Estimated by a model fitted to DFT

Compound	Theory	Remark	Work of separation [J/m²]
CuS₂(110)/AlInAs₂(112) [zincblende (110)]	ML-predicted r²SCAN+rVV10	this method failed a lab check: work of separation	1.1
TaNi₃(100)/LiGa(111)	ML-predicted r²SCAN+rVV10	-	2.18
Ti₂O(011̄1)/Mo₃B₂(110)	ML-predicted r²SCAN+rVV10	-	4.48
Ba₃SiO₅(001)/ferroelectric orthorhombic HfO₂(100)	ML-predicted r²SCAN+rVV10	-	1.53
Ti₅Te₄(100)/TiO₂(101) [I4₁/amd]	ML-predicted r²SCAN+rVV10	this method failed a lab check: work of separation	0.79
SrNb₆O₁₆(010)/Tb₂O₂Te(102)	ML-predicted r²SCAN+rVV10	-	1.72
C2/c LaNbO4(22-1) on I4/mcm TlInSe2(100)	ML-predicted r²SCAN+rVV10	-	0.75
TiO₂(101) [I4₁/amd]/KBrO₃(112̄0)	ML-predicted r²SCAN+rVV10	-	0.61
P4/mmm TaRu(110) on Pm-3m ZrRu(100)	ML-predicted r²SCAN+rVV10	-	5.31
Bi(0001) deposited on BeO(101̄0) (wurtzite type)	ML-predicted r²SCAN+rVV10	this method failed a lab check: a work of adhesion's change between two substrates	0.28
ThSe(100)/La₄O₄Se₃(100)	ML-predicted r²SCAN+rVV10	this method failed a lab check: work of separation	1.19
Co₂MnSi(111)/LaCd(110)	ML-predicted r²SCAN+rVV10	-	3.12
hexagonal NbN(101̄0)/In(110)	ML-predicted r²SCAN+rVV10	-	1.36
V₆Si₅(010)/RbAlF₄(111)	ML-predicted r²SCAN+rVV10	this method failed a lab check: work of separation	0.79
Im-3m V(100) on I4/mmm TiH2(112)	ML-predicted r²SCAN+rVV10	-	3.68
P-31m Ta2N(0001) on Pm-3m Cu3Au(100)	ML-predicted r²SCAN+rVV10	-	4.69